Estimated by a model fitted to DFT

NaAlF₄(010)/SrMg₂N₂(0001) | surrogate r2SCAN+rVV10 | work of separation 0.31 J/m²
Pnma BaH2(001) on P4/nmm AcOBr(001) | surrogate r2SCAN+rVV10 | work of separation 0.24 J/m²
Rh(111) on LaAlO3(11−20) (rhombohedral perovskite structure) | surrogate r2SCAN+rVV10 (remark: this method failed a lab check: a work of adhesion's change between two substrates) | work of separation 1.47 J/m²
Fm-3m PtIn2(111) on P6/mmm ZrB2(10-11) | surrogate r2SCAN+rVV10 | work of separation 1.94 J/m²